Machine-learning estimates, not calculations

With estimated HSE06 hybrid DFT, we obtain for migration of the arsenic interstitial in θ-Al₂O₃ [C2/m, No. 12] (q=+1) a migration barrier of 0.45 eV.
Calculations on a vacancy–tantalum defect pair (VZr–TaZr) in Hf1 O4 Zr1 [Pc, No. 7] (compositionally ordered alloy) with estimated HSE06 hybrid DFT yield a pairing energy (isolated defects minus complex) for (Ta_Zr–Va_Zr)⁻³ formed from Ta_Zr⁺¹ + Va_Zr⁻⁴ of 0.84 eV.
With ML-HSE06 hybrid DFT, we obtain for Sn on C's site next to interstitial Si in 4H-SiC [P63mc] (remark: shallow levels aren't counted) an ε(+1/0) − E_v of 2.33 eV.
Calculations on a lanthanum–iron defect pair (LaHf–FeHf) in Hf1 O2 [Pca2₁, No. 29] with estimated HSE06 hybrid DFT yield a pairing energy (isolated defects minus complex) for (Fe_Hf–La_Hf)⁺² formed from Fe_Hf⁺¹ + La_Hf⁺¹ of 0.34 eV.
Calculations on a sodium–lithium defect pair (Naᵢ–Liᵢ) in baddeleyite (ZrO₂) with surrogate HSE06 hybrid DFT (remark: shallow levels aren't counted) yield an ε(+2/0) − E_v of 4.79 eV.
Calculations on a phosphorus–nitrogen defect pair (PTi–NO) in rutile (TiO₂) with estimated HSE06 hybrid DFT yield a pairing energy (isolated defects minus complex) for (N_O–P_Ti)⁺⁸ formed from N_O⁺⁷ + P_Ti⁺¹ of 0.56 eV.
Calculations on I migration by the interstitial mechanism in GaN [P63mc] (wurtzite, charge +1) with ML-estimated r2SCAN meta-GGA yield a migration barrier of 1.2 eV.
Calculations on a magnesium–calcium defect pair (MgSi–CaSi) in beta-Si₃N₄ [P6₃/m, No. 176] with estimated HSE06 hybrid DFT (remark: shallow levels aren't counted) yield an ε(-3/-4) − E_v of 3.28 eV.
With ML-estimated r2SCAN meta-GGA, we obtain for Ta migration by the interstitial mechanism in Si [Fd-3m] (diamond-cubic, charge -1) a migration barrier of 2.17 eV.
Calculations on As on Ga's site next to Ca on Ga's site in beta-Ga2O3 [C2/m] with ML-HSE06 hybrid DFT yield a pairing energy (isolated defects minus complex) for (As_Ga–Ca_Ga)⁻¹ formed from As_Ga⁰ + Ca_Ga⁻¹ of 0.2 eV.
Calculations on a nickel–oxygen defect pair (Niᵢ–O_N) in wurtzite AlN [P6₃mc, No. 186] with estimated HSE06 hybrid DFT yield a pairing energy (isolated defects minus complex) for (O_N–Niᵢ)⁰ formed from O_N⁰ + Niᵢ⁰ of 1.05 eV.
Calculations on Cu on Sn's site next to Ga on Sn's site in rutile SnO2 [P42/mnm] with ML-predicted HSE06 hybrid DFT yield a pairing energy (isolated defects minus complex) for (Cu_Sn–Ga_Sn)⁰ formed from Cu_Sn⁰ + Ga_Sn⁰ of 0.99 eV.
With ML-predicted HSE06 hybrid DFT, we obtain for a lithium–sodium defect pair (Liᵢ–Na_Ge) in diamond-cubic Ge a pairing energy (isolated defects minus complex) for (Na_Ge–Liᵢ)⁻² formed from Na_Ge⁻³ + Liᵢ⁺¹ of 1.07 eV.
With surrogate HSE06 hybrid DFT, we obtain for a lanthanum–arsenic defect pair (LaIn–AsIn) in Ga1 In1 O4 Zn1 [P2/m, No. 10] (compositionally ordered alloy) (remark: shallow levels aren't counted) an ε(+2/0) − E_v of 2.49 eV.